| formula | space group | system | theory | τ_median of heat-conducting phonons [ps] |
|---|---|---|---|---|
| Tl6Si2O7 | C2/m, #12 | 300 K | ML-r2SCAN | 5.4 |
| Ca10(PO4)6Te | P-3, #147 | 300 K | ML-r2SCAN | 1.66 |
| FeAg3GeSb3S9 | Fdd2 | at 300 K | ML-r2SCAN+rVV10 | 9.8 |
| FrPdO2 | C2/m, #12 | 300 K | ML-r2SCAN | 3.97 |